# Neural-network predictions

ML-DFT-r2SCAN predicts that Al11AgO17 (space group Ama2) has an electron effective mass of 0.5 mₑ.
ML-DFT-r2SCAN predicts that CuMn2LiC6N6 (space group C2) has an electron effective mass of 2.3 mₑ.
ML-r2SCAN+rVV10 predicts that SnGeF4 (space group Cmce) has an electron effective mass of 0.9 mₑ.
ML-DFT-r2SCAN gives Cs6CoReO10 (space group Pmmn) an electron effective mass of 12 mₑ.
ML-DFT-r2SCAN predicts that CaH2 (space group P63/mmc) has an electron effective mass of 0.5 mₑ.
ML-r2SCAN+rVV10 predicts that MgC2S2O6F6 (space group R-3) has an electron effective mass of 0.9 mₑ.
ML-r2SCAN+rVV10 predicts that C9H19AlN2 (space group Pmmn) has an electron effective mass of 2.5 mₑ.
ML-r2SCAN+rVV10 predicts that Ba2Li2KF7 (space group I4/mmm) has an electron effective mass of 0.8 mₑ.
ML-r2SCAN+rVV10 gives Ca6AsP2Br3 (space group P3) an electron effective mass of 0.5 mₑ.
ML-r2SCAN+U+rVV10 predicts that MnK3Br7 (space group P4/mbm) has an electron effective mass of 2.6 mₑ.
ML-r2SCAN+U predicts that CrBiO3 (space group R-3c) has an electron effective mass of 0.6 mₑ.
ML-DFT-r2SCAN gives TaRb4Cs8Si3O24 (space group C2/c) an electron effective mass of 20 mₑ.
ML-r2SCAN+rVV10 gives C10H18BF3NO3AsS (space group P-1) an electron effective mass of 8 mₑ.
ML-DFT-r2SCAN predicts that AgAsSeO6 (space group P312) has an electron effective mass of 0.4 mₑ.
ML-DFT-r2SCAN predicts that TaTiLaO6 (space group Pna21) has an electron effective mass of 2.2 mₑ.
ML-DFT-r2SCAN gives CsTl2CuF12 (space group C2/c) an electron effective mass of 7 mₑ.
ML-r2SCAN+U+rVV10 gives C12H18Ni3N4O18 (space group P-1) an electron effective mass of 9 mₑ.
ML-DFT-r2SCAN predicts that ZnBe3O4 (space group P4/mmm) has an electron effective mass of 0.5 mₑ.
ML-DFT-r2SCAN gives AlHo3O6 (space group R-3) an electron effective mass of 0.5 mₑ.
ML-r2SCAN+U gives Ga2Al6ScNa9O18 (space group C2/m) an electron effective mass of 0.4 mₑ.
ML-r2SCAN+rVV10 gives MgBa2P2 (space group Ibam) an electron effective mass of 0.5 mₑ.
ML-DFT-r2SCAN predicts that NaZnCuPt2RhO8 (space group Pc) has an electron effective mass of 6 mₑ.
ML-r2SCAN+U gives CoCr3Mg2Sr2Ba4O18 (space group C2/c) an electron effective mass of 5 mₑ.
ML-r2SCAN+U gives VMn2Mg2O5 (space group Immm) an electron effective mass of 0.4 mₑ.